| Crystal | Space group | Method | Maximum thin-film energy harvesting figure of merit [GPa] |
|---|---|---|---|
| monoclinic Cu2In2Te3S | No. 5 | ML-r2SCAN+rVV10 and r2SCAN | 0.1 |
| triclinic CuCoP2O7 | No. 1 | ML-r2SCAN+U and HSE06 | 14.1 |
| tetragonal La2Ag2O2TeSe | No. 99 | ML-r2SCAN meta-GGA | 0.0 |
| orthorhombic Mg2NbN3 | No. 36 | ML-r2SCAN meta-GGA | 25.0 |
| SrW2TeO9 | Cm | ML-r2SCAN meta-GGA | 5.0 |
| orthorhombic Ba2PrInO5 | No. 36 | ML-r2SCAN meta-GGA | 1.0 |
| hexagonal SrTiSi3O9 | No. 188 | ML-r2SCAN meta-GGA | 0.1 |
| tetragonal Mg2BaCrN4 | No. 121 | ML-r2SCAN meta-GGA | 5.4 |